SnZnMgSb2Te (P3m1) / ML-r2SCAN+rVV10 / ρλ along the worst axis: 778 ×10⁻¹⁶ Ω m²
Sr2Y2Se5 (strontium yttrium selenide) (C2/m) / ML-r2SCAN shifted to the HSE06 gap / estimated offset of the absorption onset above the band gap: 0.753 eV
intermetallic Hf5Nb4IrRh (P4/mmm) / ML-r2SCAN / crystallographic density Dx: 12.7 g/cm3
cubic ScF3 / ML-r2SCAN+U shifted to the HSE06 gap / νd: 77
ScRh3Si2 (scandium rhodium silicide) (P6/mmm) / ML-r2SCAN / imaginary part of the interband dielectric function at 1.25 eV: 24.3
intermetallic BaPdSn6 (P4/mmm) / ML-r2SCAN / real part of the dielectric function at 633 nm: -4.5
Ag5Ni11Zr4Mg2Ca (P63/mmc) / ML-r2SCAN / solar absorptance at zero transmittance: 37.4 %
Pt8NiZn4V14Hf2 (P63/mmc) / ML-r2SCAN / imaginary part of the interband dielectric function at 0.75 eV: 57